| compound | space group | functional | remark | result |
|---|---|---|---|---|
| Sc impurity in HCP Co at T = 700 K | - | ML-DFT (r2SCAN) | - | free energy of grain boundary segregation -0.69 eV |
| C2/m Ni3Sn4(20-1) on Pm-3m RuAl(100) | - | ML-r2SCAN+rVV10 | this method failed a lab check | work per unit area to separate the interface into two free surfaces 4.36 J m⁻² |
| SrCa2Ni3Ge5 | P4mm | ML-DFT (r2SCAN) | - | average linear thermal expansion coefficient at 300 K 15.2 ×10⁻⁶ K⁻¹ |
| orthorhombic FeV2Se5 | #63 | ML-DFT (r2SCAN) | - | electron-phonon resistivity at 300 K 151 micro-ohm cm |